Estimates for ideal, clean interfaces

With surrogate r2SCAN+rVV10, we obtain for A15 Nb$_{3}$Au(111) on a tetragonal Ni$_{3}$P(110) substrate a work per unit area to separate the interface into two free surfaces of 3.71 J/m². With surrogate r2SCAN+rVV10, we obtain for orthorhombic CuTe(001) on an orthorhombic SrH$_{2}$(100) substrate (remark: this method failed a lab check: work of separation) a work per unit area to separate the interface into two free surfaces of 0.34 J/m². With surrogate r2SCAN+rVV10, we obtain for Pmn21 WTe2(001) on Pm-3m TlBr(110) (remark: this method failed a lab check: work of separation) a work per unit area to separate the interface into two free surfaces of 0.28 J/m². With surrogate r2SCAN+rVV10, we obtain for cubic CoSi(100) on a tetragonal KGa$_{3}$(112) substrate (remark: this method failed a lab check: work of separation) a work per unit area to separate the interface into two free surfaces of 1.98 J/m². With surrogate r2SCAN+rVV10, we obtain for tetragonal Y$_{2}$BiO$_{2}$(001) on an orthorhombic IrGe(001) substrate a work per unit area to separate the interface into two free surfaces of 2.67 J/m². Calculations on cubic V$_{3}$Si(100) on an ε-GaSe(0001) substrate with surrogate r2SCAN+rVV10 (remark: this method failed a lab check: work of separation) yield a work per unit area to separate the interface into two free surfaces of 1.37 J/m². With surrogate r2SCAN+rVV10, we obtain for rhombohedral Bi$_{3}$Se$_{4}$(0001) on a cubic NiMnSb(111) substrate a work per unit area to separate the interface into two free surfaces of 1.98 J/m². Calculations on R-3 ZnPtF6(01-12) on R3m MoS2(0001) with surrogate r2SCAN+rVV10 yield a work per unit area to separate the interface into two free surfaces of 0.22 J/m². Calculations on Fm-3m Pd(100) on Pm-3m ScRh3(111) with surrogate r2SCAN+rVV10 yield a work per unit area to separate the interface into two free surfaces of 3.96 J/m². Calculations on cubic LaMg(100) on a hexagonal Ta$_{2}$AlC(0001) substrate with surrogate r2SCAN+rVV10 yield a work per unit area to separate the interface into two free surfaces of 2.87 J/m². With surrogate r2SCAN+rVV10, we obtain for C11b TaNi$_{2}$(001) on a hexagonal Zr$_{5}$Si$_{3}$(10$\bar{1}$0) substrate a work per unit area to separate the interface into two free surfaces of 4.42 J/m². Calculations on tetragonal FeNi(101) on an orthorhombic Cu$_{3}$Ge(100) substrate with surrogate r2SCAN+rVV10 yield a work per unit area to separate the interface into two free surfaces of 3.68 J/m². With surrogate r2SCAN+rVV10, we obtain for cubic NiAl(110) on a hexagonal Zr$_{5}$Al$_{3}$C(0001) substrate a work per unit area to separate the interface into two free surfaces of 3.22 J/m². Calculations on P-3m1 BaMg2P2(0001) on P63mc CdBr2(0001) with surrogate r2SCAN+rVV10 yield a work per unit area to separate the interface into two free surfaces of 0.27 J/m². Calculations on hexagonal LaCu$_{2}$(10$\bar{1}$1) on a 3C-Ag(110) substrate with surrogate r2SCAN+rVV10 yield a work per unit area to separate the interface into two free surfaces of 2.23 J/m². Calculations on Pm-3n Mo3Ge(100) on Fd-3m LuIr2(100) with surrogate r2SCAN+rVV10 yield a work per unit area to separate the interface into two free surfaces of 4.48 J/m². With surrogate r2SCAN+rVV10, we obtain for cubic Sc$_{3}$InN(110) on a tetragonal FePt(101) substrate a work per unit area to separate the interface into two free surfaces of 2.61 J/m². Calculations on Ca(001) bonded to B-type pentoxide-structured Ta$_{2}$O$_{5}$(110) with surrogate r2SCAN+rVV10 (remark: this method failed a lab check: a work of adhesion's change between two substrates) yield a reversible work per unit area to separate the interface into two free surfaces of 1.84 J/m². With surrogate r2SCAN+rVV10, we obtain for Fm-3m NiSi2(111) on I41/amd YSi2(101) a work per unit area to separate the interface into two free surfaces of 1.96 J/m². With surrogate r2SCAN+rVV10, we obtain for Pm-3m LaZn(110) on Fm-3m NdSb(100) a work per unit area to separate the interface into two free surfaces of 1.29 J/m². Calculations on orthorhombic Cr$_{3}$C$_{2}$(101) on a tetragonal Mo$_{2}$B(211) substrate with surrogate r2SCAN+rVV10 yield a work per unit area to separate the interface into two free surfaces of 5.32 J/m². With surrogate r2SCAN+rVV10, we obtain for MgCu2-type HfMo$_{2}$(110) on a cubic LiBr(100) substrate (remark: this method failed a lab check: work of separation) a work per unit area to separate the interface into two free surfaces of 0.84 J/m². With surrogate r2SCAN+rVV10, we obtain for rhombohedral RbLaO$_{2}$(0001) on a trigonal SrMg$_{2}$N$_{2}$(0001) substrate a work per unit area to separate the interface into two free surfaces of 0.26 J/m². With surrogate r2SCAN+rVV10, we obtain for hexagonal Ti$_{2}$InN(0001) on a MgCu2-type YPt$_{2}$(111) substrate a work per unit area to separate the interface into two free surfaces of 4.91 J/m². With surrogate r2SCAN+rVV10, we obtain for P63/mmc Ti(0001) on Pnnm CuSe2(010) a work per unit area to separate the interface into two free surfaces of 4.17 J/m². Calculations on trigonal IrGe$_{4}$(0001) on a rhombohedral PdCoO$_{2}$(0001) substrate with surrogate r2SCAN+rVV10 yield a work per unit area to separate the interface into two free surfaces of 4.11 J/m². Calculations on tetragonal Ni$_{2}$B(101) on a tetragonal Pd$_{4}$Se(100) substrate with surrogate r2SCAN+rVV10 yield a work per unit area to separate the interface into two free surfaces of 3.69 J/m². With surrogate r2SCAN+rVV10, we obtain for hexagonal MoSe$_{2}$(0001) on a cubic SrF$_{2}$(110) substrate a work per unit area to separate the interface into two free surfaces of 0.31 J/m². With surrogate r2SCAN+rVV10, we obtain for P42/mnm TaO2(110) on Cmcm HfSi2(001) a work per unit area to separate the interface into two free surfaces of 1.74 J/m². Calculations on face-centered cubic Au(110) on a cubic Ir(110) substrate with surrogate r2SCAN+rVV10 yield a work per unit area to separate the interface into two free surfaces of 3.34 J/m². Calculations on MgCu2-type YNi$_{2}$(100) on a cubic VH$_{2}$(111) substrate with surrogate r2SCAN+rVV10 yield a work per unit area to separate the interface into two free surfaces of 2.8 J/m². Calculations on Pm-3m LaB6(111) on P42/mnm MoO2(101) with surrogate r2SCAN+rVV10 yield a work per unit area to separate the interface into two free surfaces of 2.27 J/m².